Estimated by a model fitted to DFT

estimated DFT-HSE06 gives the complex formed by a W dopant on a Hf site and a W dopant on a Hf site (W_Hf–W_Hf) in monoclinic hafnium oxide a pairing energy (isolated defects minus complex) for (W_Hf–W_Hf) (q = +4) formed from W_Hf (q = +2) + W_Hf (q = +2) of -0.59 eV.